# Learned estimates of DFT results for real and hypothetical materials (not calculations)

Task: estimate the ML-r2SCAN+rVV10 result for Re(0001) on a Li3PO4(010) substrate (remark: this method failed a lab check).
Answer: ideal work of separation (W_sep) 0.74 J/m²

Task: estimate the ML-r2SCAN+rVV10 result for Ag(111) on an OsB2(110) substrate (remark: this method failed a lab check).
Answer: ideal work of separation (W_sep) 2.44 J/m²

Q: What does ML-r2SCAN+rVV10 give for Pd(001) on a Ta2O5(111) substrate (remark: this method failed a lab check)?
A: The ideal work of separation (W_sep) is 1.13 J/m².

Task: estimate the ML-r2SCAN+rVV10 result for Cd(0001) on B-ended Ta2B(001) (CuAl2 structure) (remark: this method failed a lab check).
Answer: ideal work of separation (W_sep) 1.95 J/m²

Task: estimate the ML-r2SCAN+rVV10 result for Ir(001) on a B-terminated MoB2(0001) substrate (remark: this method failed a lab check).
Answer: ideal work of separation (W_sep) 5.00 J/m²

Q: What does ML-r2SCAN+rVV10 give for Au(001) on an Y2O3(110) substrate (remark: this method failed a lab check)?
A: The ideal work of separation (W_sep) is 1.06 J/m².

Task: estimate the ML-r2SCAN+rVV10 result for AgMg(110) on BaSO4(001) (baryte structure) (remark: this method failed a lab check).
Answer: ideal work of separation (W_sep) 0.48 J/m²

Q: What does ML-r2SCAN+rVV10 give for Cu(111) on a CdF2(110) substrate (remark: this method failed a lab check)?
A: The ideal work of separation (W_sep) is 1.04 J/m².

Q: What does ML-r2SCAN+rVV10 give for Os(0001) on a MgSiN2(010) substrate (remark: this method failed a lab check)?
A: The ideal work of separation (W_sep) is 2.30 J/m².

Task: estimate the ML-r2SCAN+rVV10 result for Fe(110) on an YPO4(100) substrate (remark: this method failed a lab check).
Answer: ideal work of separation (W_sep) 1.00 J/m²

Task: estimate the ML-r2SCAN+rVV10 result for Fe(110) on TiAl-ended Ti3AlC(001) (antiperovskite structure) (remark: this method failed a lab check).
Answer: ideal work of separation (W_sep) 3.57 J/m²

Q: What does ML-r2SCAN+rVV10 give for AgMg(110) on N-ended Ti3AlN(111) (antiperovskite structure) (remark: this method failed a lab check)?
A: The ideal work of separation (W_sep) is 2.18 J/m².

Task: estimate the ML-r2SCAN+rVV10 result for Ir(001) on SnO(001) (litharge structure) (remark: this method failed a lab check).
Answer: ideal work of separation (W_sep) 2.65 J/m²

Task: estimate the ML-r2SCAN+rVV10 result for Ag(001) on an OsB2(210) substrate (remark: this method failed a lab check).
Answer: ideal work of separation (W_sep) 2.28 J/m²

Q: What does ML-r2SCAN+rVV10 give for CuAu(101) on BaWO4(101) (scheelite structure) (remark: this method failed a lab check)?
A: The ideal work of separation (W_sep) is 0.49 J/m².

Task: estimate the ML-r2SCAN+rVV10 result for CuZn(110) on a N-terminated MoN(11−20) substrate (remark: this method failed a lab check).
Answer: ideal work of separation (W_sep) 1.31 J/m²